Properties predicted by machine learning for known or invented materials (not calculations):

ML-r2SCAN meta-GGA predicts that InZn2Au2AlY3 (Amm2, orthorhombic) has an elastic constant (C13) of 72 GPa.

ML-r²SCAN+rVV10 gives Y8GeSe3S4 (R-3m, rhombohedral) an elastic constant (C13) of 62 GPa.

ML-r2SCAN meta-GGA predicts that magnesium titanium indium boride (Mg3Ti3In2B) (Ibam, orthorhombic) has an elastic constant (C13) of 44 GPa.

ML-r2SCAN meta-GGA gives ilmenite IrMgO3 an elastic constant (C13) of 121 GPa.